Surrogate-model predictions.

Formula  Method  Intergranular segregation free energy [eV]
Pt dissolved in Al at 700 K  ML-r²SCAN  -0.6
Hg dissolved in Mo at 600 K  ML-r²SCAN  -1.3
Pb in Ru at 500 K  ML-r²SCAN  -1.0
Pd in Au at 800 K  ML-r²SCAN  -0.1